Surrogate-model predictions

A chromium interstitial defect adjacent to a fluorine interstitial defect (Cr_i–F_i) in monoclinic hafnia was studied in ML-predicted HSE06, where its binding energy for Cr_i (q = +1) + F_i (q = -1) -> (Cr_i–F_i) (q = 0) (> 0 is attractive) equals 0.55 eV.
Within ML-HSE06, S on Si's site next to interstitial Li in 4H-SiC (P63mc) is found to have a binding energy for Fermi energy at the valence band edge (> 0 is attractive) of -0.85 eV.
Within ML-estimated HSE06, a substitutional beryllium impurity at the aluminum site adjacent to a hydrogen interstitial defect (Be_Al–H_i) in sapphire (aluminum oxide) is found to have a binding energy for neutral pair from neutral constituents (> 0 is attractive) of 6.12 eV.